Learned estimates of DFT results for known or invented materials:

SrRu4P2 (strontium ruthenium phosphide) (P42/mnm), (221) surface; an ML model of the study of adsorption in HSE06 (starting from r2SCAN+rVV10's structures); HSE06-calculated sulfur adsorption energy ΔE_S -2.43 eV